Calculated results with some random noise added

monoclinic zirconium(IV) oxide [P2_1/c], platinum interstitial migration, net charge 0 / approximate r²SCAN (remark: The lowest form's or the saddle's largest moves, in the smaller cell and then in HSE06, add up to over 0.8 Å, so HSE06's value is less sure) / migration barrier (within the (1 0 0) plane): 2.39 eV
rocksalt magnesium monoxide, oxygen vacancy next to scandium substituting for magnesium / approximate HSE / binding energy (positive if they attract) (Sc_Mg(+1) + v_O(0) → Sc_Mg–v_O(+1)): -0.34 eV
diamond cubic elemental silicon [Fd-3m], sulfur substitutional next to a sulfur substitutional / approximate HSE / binding energy (positive if they attract) (S_Si(0) + S_Si(0) → S_Si–S_Si(0)): 2.83 eV
sapphire (aluminum(III) oxide), magnesium substituting for aluminum next to germanium substituting for aluminum / approximate HSE (remark: some electrons of Ge_Al–Mg_Al(-3) may be the host's own) / transition level above valence band (-2/-3): 8.75 eV
CuAu-I ordered InGaAs2 [P-4m2], Si on Ga's site next to Zn on Ga's site, an ordered alloy / approximate HSE / binding energy (positive if they attract) (Fermi level at the valence band's top): 0.32 eV
rhombohedral LaAlO3 [R-3c], N on O's site next to interstitial H / approximate HSE / transition level above valence band (+5/+4): -0.4 eV
β-trisilicon tetranitride, silicon–nitrogen divacancy / approximate HSE (remark: v_Si can rearrange into a lower defect) / binding energy (positive if they attract) (between neutral defects): 4.43 eV
3C-SiC [F-43m], vacancy of C next to a vacancy of C / approximate HSE / binding energy (positive if they attract) (v_C(+1) + v_C(+2) → v_C–v_C(+3)): 0.09 eV